Estimates, from a fitted model

ML-estimated thermal conductivity λ [W/(cm K)]
Ge2H4Br15P6N9, 0.0132
Cs0.1Li1.9O, 0.054
SrGeS3 (Pnma), 0.0123
Cs3PrVIn3S10, 0.0059
In3Al5O12, 0.089
O5Sm2Sn, 0.0300
Mg3Al2Ge3O12, 0.0430
Cd2Ge (Fm-3m), 0.176
K6Ag8Sn2GeSe13, 0.00361
YNiP (F-43m), 0.145
La0.3Ce0.7Co2P2, 0.0494
Ag3BaS3.79Se0.21, 0.00357
Ca4EuB3Se10, 0.0118
MgSi2F10, 0.0346
MgRu2I6O20, 0.0158
Li3GdTe9As8, 0.0076